Properties predicted by machine learning for possibly hypothetical materials:

Q: What does ML-r2SCAN+rVV10 give for La3InBi2Se6S3 (P-1) (at 300 K)?
A: The median v_g (heat carriers) is 1.6 km/s.

Task: estimate the ML-r2SCAN+rVV10 result for C₁₂H₂₆Te₂ (P1̄).
Answer: Pugh's ductility index (B/G) 1.9

Q: What does ML-r2SCAN+rVV10 give for Fe4(P2Se6)3 (P21/c)?
A: The predicted direct gap E_g,dir with spin-orbit coupling included is 0.6 eV.

Q: What does ML-DFT (r2SCAN) give for Er4CoHg2Pd3 (R-3m)?
A: The spectral reflectance R(λ) at 633 nm is 58 %.